Surrogate-model predictions for known or invented materials.

ML-r2SCAN+rVV10 with HSE06 band edges run on Sr3SiO(010) grown on Sb2Te3(0001) finished: valence offset (film less substrate) = 0.54 eV
ML-r2SCAN meta-GGA run on monoclinic B4GeO8 (20-1) in #12 finished: ionization potential = 8.63 eV
ML-r2SCAN meta-GGA run on Ta2V3Mn in P63/mmc finished: shear modulus = 100 GPa
ML-r2SCAN+rVV10 run on tetragonal BaGaAlS4 in #125 (remark: without LO-TO splitting) finished: highest zone-center phonon frequency = 481 cm⁻¹
ML-r2SCAN meta-GGA run on Sc6Hf(CN2)2N6 in C2/m, (001) surface finished: ionization potential = 5.51 eV
ML-r2SCAN meta-GGA run on tetragonal SrLa2Ta2N6 in #139 finished: shear modulus = 75 GPa
ML-r2SCAN+rVV10 run on Os(0001)/Ni2B(101) stack (remark: this method failed a lab check) finished: work of separation = 4.93 J/m²
ML-r2SCAN+rVV10 and HSE06 run on rhombohedral Ba2NI in #166 finished: static dielectric constant = 30.4
ML-r2SCAN meta-GGA run on triclinic Zr15TcO32 in #1 finished: predicted band gap = 2.26 eV
ML-r2SCAN meta-GGA run on RuSc on amorphous SiO2 (remark: a learned potential made the glass; this method failed a lab check) finished: effective work function = 3.46 eV
ML-r2SCAN meta-GGA run on cubic FeNiSi in #216 finished: plasma frequency = 5.91 eV
ML-r2SCAN with HSE06's shift run on lanthanum hafnium barium oxide glass (Hf/(La+Hf+Ba) = 0.21, Ba/(La+Hf+Ba) = 0.2) (remark: a learned potential made the glass; this method failed a lab check) finished: predicted Tauc gap = 4.94 eV